Estimates for ideal, clean interfaces

Calculations on Fm-3m Al(111) on Cmcm BaZnOS(010) with ML-r2SCAN+rVV10 (remark: this method failed a lab check: work of separation) yield a separation work of 0.55 J/m².